Surrogate-model predictions

SiC in P63mc, Co migration by the interstitial mechanism, 4H, charge -1 by surrogate r2SCAN → migration barrier 1.87 eV